Surrogate-model predictions

When a complex of the Fe interstitial and Cl substituting for Si at nearest-neighbour separation in diamond cubic Si is calculated with surrogate HSE06 (remark: shallow levels aren't counted), the E_C − ε(+2/+1) is 0.78 eV. We ran estimated HSE06 on the 1NN complex of Hf at a site normally held by Zr with interstitial N in monoclinic ZrO2 (P21/c) and found that its stabilization energy of the pair in Hf_Zr(0) + N_i(-1) → Hf_Zr–N_i(-1) is 0.03 eV. When a complex of substitutional As on the O site and substitutional Ge on the Ga site at nearest-neighbour separation in β-Ga2O3 is calculated with ML-estimated HSE06 (remark: shallow levels aren't counted), the transition level for +2/+1 relative to the VBM is 1.9 eV. We ran estimated HSE06 on a single N atom replacing C directly beside Al occupying one Si site in 4H-SiC and found that its binding energy (positive if they attract) (Al_Si(-1) + N_C(+1) → Al_Si–N_C(0)) is 0.96 eV. We ran ML-HSE06 on the Cu_Zn-P_O complex in wurtzite ZnO (remark: shallow levels aren't counted) and found that its transition level above valence band (+2/+1) is 0.58 eV. We ran ML-estimated HSE06 on the Nb_Hf-W_Hf pair in polar orthorhombic HfO2 and found that its pair binding energy (Nb_Hf(-1) + W_Hf(-3) → Nb_Hf–W_Hf(-4)) is 0.01 eV. We ran ML-predicted HSE06 on the nearest-neighbour pair of an interstitial F atom and N substituting for C in diamond and found that its complex binding energy, N_C(+1) + F_i(-1) → N_C–F_i(0) is 2.24 eV. We ran surrogate HSE06 on Li at an Al site next to interstitial H in zinc-blende AlAs (remark: shallow levels aren't counted) and found that its +1/0 level relative to the VBM is 0.03 eV. When an Y_Al substitution beside barium in place of one aluminum atom in wurtzite AlN is calculated with ML-estimated HSE06 (remark: shallow levels aren't counted), the E_C − ε(0/-1) is 3.98 eV.